Learned estimates of DFT results for possibly hypothetical materials (not first-principles results)

According to ML-r2SCAN+rVV10, the monoclinic BaNi2HgGeSe5 (31-2) surface (C2/m) has a surface energy of 0.47 J/m2.
According to ML-r2SCAN+rVV10, rhombohedral NbHTe2 (R3m) has a hole mass of 0.83 m_e.
At the ML-r2SCAN+rVV10 level, the Rh(110)/1L PdSe2 contact shows a unrelaxed work of separation of 3.03 J/m².
At the ML-HSE06 hybrid DFT level, Sc on N's site in InGa2N3 (Cmc21) (remark: further charges may be stable) shows a transition level above valence band (+1/0) of 1.90 eV.
At the ML-r2SCAN+rVV10 level, rhombohedral Sr8Al2Sn2HgTe14 (R3m) shows a predicted band gap of 0.78 eV.
At the ML-r2SCAN meta-GGA level, a neutral vacancy on the Pu sublattice (VPu) in triclinic Ca4PuO4(OH)3·2H2O (P-1) (Pu-rich regime) shows a formation energy of 13.43 eV.
At the ML-r2SCAN meta-GGA level, Co77P12C11 amorphous alloy (at.%) (remark: a learned potential made the glass) shows a formation energy of 0.08 eV/atom.
At the ML-r2SCAN meta-GGA level, amorphous Al2O3 covered by AlMo (remark: a learned potential made the glass; this method failed a lab check) shows an effective work function of 3.76 eV.